# Output of a DFT surrogate for real and hypothetical materials

crystal  symmetry  case  functional  remark  result
In(TeO4)(OH)  P-1  -  ML-r2SCAN  -  estimated bandgap energy 2.77 eV
Nb3Te on AlAs(110)  -  -  ML-r2SCAN  -  γ_int 0.84 J m⁻²
ordered AlP0.5As0.5  P2_12_12_1  (010) surface  ML-r2SCAN+rVV10  -  ionization potential (IP) 5.79 eV
WSeS  Cm  Se and S on each other's sites, charge: 0  ML-r2SCAN+rVV10  -  formation energy of a close antisite pair -0.01 eV
MoIr3/InP(110) interface  -  -  ML-r2SCAN with HSE06 band edges  this method failed a lab check  barrier height Φ_Bn 0.22 eV
SrSeO3 (strontium selenite)  P4/mmm  -  ML-HSE06  -  estimated bandgap energy 4.77 eV
amorphous As65Se35  -  -  ML-r2SCAN+rVV10  a learned potential made the glass  mass per unit volume 4.54 g/cm³
ScZr5N3  C2/m  (100) surface  ML-r2SCAN  -  work function Φ 3.24 eV
RePd3  C2/m  -  ML-r2SCAN+rVV10  -  bulk modulus B_0 250 GPa
Na2ZrP2Se6  P-3  -  ML-r2SCAN  -  r2SCAN electronic dielectric constant 6.48
Cu2As/GaN(0001) interface  -  -  ML-r2SCAN with HSE06 band edges  this method failed a lab check  barrier height Φ_Bn 0.84 eV
crystalline Nb3MoC4 on amorphous Al2O3  -  -  ML-r2SCAN  a learned potential made the glass  unrelaxed interfacial separation energy per unit area 1.07 J m⁻²